These calculated values have been blurred a little, so none is exact

We ran approximate HSE06 hybrid DFT on the carbon-magnesium pair (C_i–Mg_C) in cubic diamond (C) and found that its transition level above valence band (-1/-2) is 3.61 eV. When Ca on Hf's site next to Ti on Hf's site in monoclinic HfO2 (P21/c) is calculated with approximate HSE06 hybrid DFT (remark: the host may rearrange around Ca_Hf–Ti_Hf(+1); the host may rearrange around Ca_Hf–Ti_Hf(0)), the transition level above valence band (+1/0) is 0.07 eV. When the hydrogen-nitrogen pair (H_i–N_O) in zircon-type HfSiO4 is calculated with approximate HSE06 hybrid DFT, the transition level above valence band (+2/0) is 1.32 eV. We ran approximate HSE06 hybrid DFT on Ga on Ti's site next to Mg on Ti's site in rutile TiO2 (P42/mnm) (remark: sensitive to the host's soft mode; Ga_Ti–Mg_Ti(0) may not be converged) and found that its transition level above valence band (0/-3) is -0.27 eV. When Si on Hf's site in HfZrO4 (Pc) (an ordered alloy) is calculated with approximate HSE06 hybrid DFT, the transition level above valence band (+1/0) is 1.11 eV. When the tantalum-gallium pair (TaSn–GaSn) in rutile SnO2 (P4_2/mnm) is calculated with approximate HSE06 hybrid DFT, the transition level above valence band (+1/0) is 0.75 eV. When Hf on Ga's site next to Li on Ga's site in beta-Ga2O3 (C2/m) is calculated with approximate HSE06 hybrid DFT, the transition level above valence band (+2/+1) is 0.83 eV. We ran approximate HSE06 hybrid DFT on the vacancy-fluorine pair (VGe–FO) in argutite (GeO2) (remark: F_O–v_Ge can rearrange into a lower defect) and found that its transition level above valence band (-2/-3) is 1.76 eV. We ran approximate HSE06 hybrid DFT on Mg on Zn's site next to a vacancy of In in InGaZnO4 (P2/m) (an ordered alloy) (remark: Mg_Zn–v_In(-2) can rearrange into a lower defect; Mg_Zn–v_In(-3) can rearrange into a lower defect; Mg_Zn–v_In can rearrange into a lower defect) and found that its transition level above valence band (-2/-3) is 1.92 eV. When the magnesium-germanium pair (MgIn–GeIn) in bixbyite In2O3 is calculated with approximate HSE06 hybrid DFT, the transition level above valence band (+1/0) is 0.41 eV. When the nitrogen-nitrogen pair (NO–NO) in α-Al2O3 is calculated with approximate HSE06 hybrid DFT (remark: the host may rearrange around N_O–N_O(+3)), the transition level above valence band (+3/+2) is 0.87 eV. We ran approximate HSE06 hybrid DFT on the calcium-beryllium pair (CaAl–BeAl) in AlN and found that its transition level above valence band (-1/-2) is 1.77 eV. When the yttrium-carbon pair (YZr–CO) in monoclinic ZrO2 (P2_1/c) is calculated with approximate HSE06 hybrid DFT, the transition level above valence band (-1/-3) is 3.49 eV. When the phosphorus-aluminum pair (PSi–AlSi) in tetragonal ZrSiO4 (I4_1/amd) is calculated with approximate HSE06 hybrid DFT, the transition level above valence band (+1/0) is 0.21 eV. We ran approximate HSE06 hybrid DFT on substitutional sulfur on the oxygen site (SO) in alpha-quartz SiO2 (P3_221) (remark: S_O(+2) may not be converged; the host may rearrange around S_O(+2)) and found that its transition level above valence band (+2/+1) is -0.01 eV. We ran approximate HSE06 hybrid DFT on substitutional carbon on the silicon site (CSi) in β-Si3N4 and found that its transition level above valence band (+1/0) is 0.34 eV. We ran approximate HSE06 hybrid DFT on Cu on Ga's site next to Ga on As's site in zinc-blende GaAs (F-43m) (remark: Cu_Ga–Ga_As can rearrange into a lower defect) and found that its transition level above valence band (-1/-2) is 0.67 eV. When the carbon-beryllium pair (CAs–BeB) in cubic BAs is calculated with approximate HSE06 hybrid DFT, the transition level above valence band (-1/-2) is 0.2 eV. When the vacancy-gallium pair (VTe–GaCd) in CdTe is calculated with approximate HSE06 hybrid DFT, the transition level above valence band (+3/+1) is 0.33 eV. When the hydrogen-chlorine pair (H_i–Cl_Se) in 2H-WSe2 is calculated with approximate HSE06 hybrid DFT, the transition level above valence band (+2/+1) is 0.59 eV.